Estimated by a model fitted to DFT

monoclinic HfO2 in P21/c, Cu on Hf's site next to interstitial O by ML-predicted HSE => binding energy E_b for Cu(Hf)⁻² + Oᵢ⁻² → (Cu(Hf)–Oᵢ)⁻⁴ (> 0 is attractive) -0.13 eV
zincblende ZnS, As-vacancy pair (As(Zn)–Vac(Zn)) by ML-HSE => binding energy E_b for As(Zn)⁺¹ + Vac(Zn)⁰ → (As(Zn)–Vac(Zn))⁺¹ (> 0 is attractive) 0.42 eV